Estimates for ideal, clean interfaces

Zr3O(0001) (R-3c) deposited on Ir(100) (Fm-3m) by ML-predicted r²SCAN+rVV10 → work of separation 6.42 J/m²
NbSb2(10-1) (C2/m) deposited on Hf3Si2(110) (P4/mbm) by ML-predicted r²SCAN+rVV10 → work of separation 3.4 J/m²
IrSi(011) (Pnma) deposited on Li2S(111) (Fm-3m) by ML-predicted r²SCAN+rVV10 (remark: this method failed a lab check: work of separation) → work of separation 0.98 J/m²
Pm-3m ZrIr3(111) on P4/mmm CoPt(100) by ML-predicted r²SCAN+rVV10 → work of separation 4.27 J/m²
MoO2(10-1) (P21/c) deposited on SrHg(111) (Pm-3m) by ML-predicted r²SCAN+rVV10 → work of separation 1.94 J/m²
TaMoN(001) (P4/nmm) deposited on YZn(110) (Pm-3m) by ML-predicted r²SCAN+rVV10 → work of separation 2.17 J/m²
film of Pd(001) on B-terminated ScB2(11−21) by ML-predicted r²SCAN+rVV10 (remark: this method has passed no lab check, and failed one on pairs that react) → work of separation 4.27 J/m²
film of Mo(110) on C49-type TiSi2(001) by ML-predicted r²SCAN+rVV10 (remark: this method has passed no lab check, and failed one on pairs that react) → work of separation 4.07 J/m²
MgGeAs2(001) (I-42d) deposited on YCuS2(100) (Pnma) by ML-predicted r²SCAN+rVV10 → work of separation 0.96 J/m²
film of Ba(110) on VSi2(0001) by ML-predicted r²SCAN+rVV10 (remark: this method has passed no lab check, and failed one on pairs that react) → work of separation 1.82 J/m²
Zn(10-10) (P63/mmc) deposited on ScB12(111) (Fm-3m) by ML-predicted r²SCAN+rVV10 → work of separation 2.44 J/m²
Co(100) (Fm-3m) deposited on WSe2(0001) (P63/mmc) by ML-predicted r²SCAN+rVV10 (remark: this method failed a lab check: work of separation) → work of separation 1.05 J/m²